melt-quenched amorphous phosphorus boron silicon oxide (P0.45B0.34Si0.21O2.055)
functional: ML-r2SCAN+rVV10
remark: a learned potential made the glass
Young's modulus: 50 GPa

melt-quenched amorphous lanthanum tellurium yttrium titanium oxide (La0.56Te0.36Y0.06Ti0.02O1.69)
functional: ML-HSE06
remark: a learned potential made the glass
predicted band gap including tail states: 4.1 eV

Y2TaO5 (P-1)
functional: ML-r2SCAN
static relative permittivity: 19

Re7MnB16 (Pma2, no. 28)
functional: ML-r2SCAN
rigidity modulus: 249 GPa

Nb2IrGa3(20-21) (P63/mmc, no. 194)
functional: ML-r2SCAN
γ_surf: 1.8 J m⁻²

CdGa2SiAs4 (I-42m), Cd migration by the interstitial mechanism, charge: 2, path: the easiest
functional: ML-r2SCAN+rVV10 on a learned potential's paths
migration energy barrier: 0.4 eV

Ba2Y3Tc2O12(11-1) (C2/m, no. 12)
functional: ML-r2SCAN
γ_surf: 0.9 J m⁻²

Sr2Zn2Ru (I4/mmm, no. 139)
functional: ML-r2SCAN
predicted band-gap energy: 0.0 eV